Machine-learning estimates, not calculations

zinc-blende GaAs [F-43m], Al_Ga-V_Ga pair by ML-predicted HSE06 (remark: shallow levels aren't counted) => ε(0/-1) − E_V 0.24 eV
baddeleyite-type HfO2, Ta-on-Hf substitution immediately neighbouring Na occupying one Hf site by surrogate HSE06 => binding energy when E_F lies at the host's own trapped hole's level -0.12 eV
4H-SiC, complex of Pd substituting for Si and Sc on the Si site by surrogate HSE06 (remark: shallow levels aren't counted) => transition level above valence band (0/-1) 0.81 eV
bixbyite In2O3 [Ia-3], complex of sulfur in place of one oxygen atom and sulfur on the oxygen site by ML-predicted HSE06 => neutral complex dissociation energy 0.21 eV
wurtzite AlN, W-on-Al substitution adjacent to a single P atom replacing Al by ML-predicted HSE06 (remark: shallow levels aren't counted) => energy of the -1/-2 transition above the valence band top 4.95 eV
theta-Al2O3 [C2/m], Ga on Al's site next to interstitial Ni by estimated HSE06 => binding energy (positive if they attract) (Ga_Al(0) + Ni_i(+3) → Ga_Al–Ni_i(+3)) -0.03 eV
α-GaN, oxygen interstitial beside arsenic in place of one nitrogen atom by ML-estimated HSE06 => binding energy with pair and constituents neutral 0.08 eV
CuAu-type InGaAs2, phosphorus on the arsenic site next to substitutional sulfur on the arsenic sublattice, an ordered alloy by ML-predicted HSE06 => fixed-charge binding energy for P_As(0) + S_As(+1) → P_As–S_As(+1) 0 eV
cubic BAs [F-43m], N_i interstitial beside a Ti atom occupying a B site by ML-HSE06 => binding energy (positive if they attract) (Ti_B(+1) + N_i(-1) → Ti_B–N_i(0)) 1.26 eV
CaF2 [Fm-3m], complex of an extra, interstitial N atom and a Na_i interstitial by ML-HSE06 => binding energy for E_F pinned at the conduction band's bottom 0.23 eV
β-Si3N4, Sb occupying one Si site adjacent to Re occupying one Si site by ML-HSE06 (remark: shallow levels aren't counted) => thermodynamic charge transition level (+1/0) from the valence band 3.24 eV
β-Ga2O3 [C2/m], V_O defect and one Mo atom in place of a host Ga atom on neighbouring sites by ML-HSE06 (remark: shallow levels aren't counted) => E(+1/0) − E_VBM 3.04 eV
rock-salt MgO, interstitial Cl atom paired with Co at an interstitial site at nearest-neighbour distance by ML-estimated HSE06 => neutral-state association energy 2.04 eV
diamond cubic Si, Ca on Si's site next to Te on Si's site by ML-HSE06 => charge-conserving binding energy for Ca_Si(-1) + Te_Si(+1) → Ca_Si–Te_Si(0) 2.23 eV
wurtzite BeO, diffusing Sb interstitials carrying total charge -1 by ML-estimated r2SCAN => migration barrier 1.46 eV
zinc-blende SiGe, nearest-neighbor pair of a N interstitial and a vacant Si site, an ordered alloy by surrogate HSE06 => binding energy associated with v_Si(0) + N_i(+1) → v_Si–N_i(+1) 1.81 eV